Properties predicted by machine learning for known or invented materials (not calculations)

Task: estimate the ML-r²SCAN+rVV10 result for Bi₈S₃ (space group R3̄m, rhombohedral).
Answer: electronic density of states N(EF) with SO coupling 0.097 per eV per atom